Q: What does ML-r²SCAN with HSE06 band edges give for N in an interstitial position in CuZn2AlSe4 [I-42m, no. 121] (under the most favorable growth conditions for the defect) (remark: further charges may be stable)?
A: The formation energy with Fermi level in mid gap is 3.86 eV.

Task: estimate the ML-r²SCAN with HSE06 band edges result for a La-on-Ba substitution in Ba2Ge [Pnma, no. 62] (under the most favorable growth conditions for the defect) (remark: further charges may be stable).
Answer: formation energy with Fermi level in mid gap -0.20 eV

Task: estimate the ML-r²SCAN with HSE06 band edges result for P on S's site in IrSiS [P21/c] (in the growth that favours it most) (remark: further charges may be stable).
Answer: formation energy with Fermi level in mid gap 0.90 eV

Q: What does an ML model of the study of a defect (r²SCAN, against HSE06's band edges) give for a N-on-Te substitution in Ca4OTe3 [Pmn21, no. 31] (remark: further charges may be stable)?
A: The defect's formation energy in mid-gap, under the growth that favours it is 1.96 eV.

Q: What does an ML model of the study of a defect (r²SCAN, against HSE06's band edges) give for a Mn-on-Ti substitution in BaSr3Ti4O12 [I4mm, no. 107] (remark: further charges may be stable)?
A: The defect's formation energy in mid-gap, under the growth that favours it is 0.02 eV.

Task: estimate the ML-r²SCAN with HSE06 band edges result for a Nb-on-U substitution in Cs2UO2(P2O7) [Pmmn, no. 59] (under the most favorable growth conditions for the defect) (remark: further charges may be stable).
Answer: formation energy with Fermi level in mid gap 2.04 eV

Task: estimate the ML-r²SCAN with HSE06 band edges result for interstitial La in LaGaO3 (lanthanum gallate) [Pnma, no. 62] (under the most favorable growth conditions for the defect) (remark: further charges may be stable).
Answer: formation energy with Fermi level in mid gap 7.98 eV

Q: What does an ML model of the study of a defect (r²SCAN+rVV10, against HSE06's band edges, with one trapped carrier's self-interaction removed) give for a F-on-Te substitution in ordered Cd0.5Mg0.5Te [Pca21, no. 29] (remark: further charges may be stable)?
A: The defect's formation energy in mid-gap, under the growth that favours it is 1.73 eV.

Task: estimate the ML model of the study of a defect (r²SCAN, against HSE06's band edges) result for a Cl-on-S substitution in AgZn3GaS5 [P1, no. 1] (remark: further charges may be stable).
Answer: defect's formation energy in mid-gap, under the growth that favours it 0.70 eV

Task: estimate the ML-r²SCAN with HSE06 band edges result for a Cu-on-Ga substitution in ordered Ga0.25Al0.75N [P-43m, no. 215] (under the most favorable growth conditions for the defect) (remark: further charges may be stable).
Answer: formation energy with Fermi level in mid gap 3.74 eV

Task: estimate the ML model of the study of a defect (r²SCAN+rVV10, against HSE06's band edges) result for a Li antisite on the Ca site in LiCa4GaAs4 [Cm, no. 8] (remark: further charges may be stable).
Answer: defect's formation energy in mid-gap, under the growth that favours it 0.53 eV

Task: estimate the ML-r²SCAN with HSE06 band edges result for a Pb-on-Tl substitution in Tl2SiTe4 [Pnma, no. 62] (under the most favorable growth conditions for the defect) (remark: further charges may be stable).
Answer: formation energy with Fermi level in mid gap 0.40 eV

Task: estimate the ML-r²SCAN+rVV10 with HSE06 band edges result for the O vacancy in Ba2NpPaO6 [Cm, no. 8] (under the most favorable growth conditions for the defect) (remark: further charges may be stable).
Answer: formation energy with Fermi level in mid gap 1.21 eV

Task: estimate the ML-r²SCAN with HSE06 band edges result for the Y vacancy in YWN3 [C2/c, no. 15] (under the most favorable growth conditions for the defect) (remark: further charges may be stable).
Answer: formation energy with Fermi level in mid gap 6.15 eV

Task: estimate the ML-r²SCAN with HSE06 band edges result for a Rh-on-Te substitution in FrRb2TaTe4 [I-42m, no. 121] (under the most favorable growth conditions for the defect) (remark: further charges may be stable).
Answer: formation energy with Fermi level in mid gap 2.86 eV

Task: estimate the ML-r²SCAN with HSE06 band edges result for Sr on P's site in Sr2PaP3 [Immm] (in the growth that favours it most) (remark: further charges may be stable).
Answer: formation energy with Fermi level in mid gap 2.45 eV